La7BBi2Cu2 (I4/mmm)
functional: ML-r²SCAN+rVV10
free-carrier plasma frequency: 2.4 eV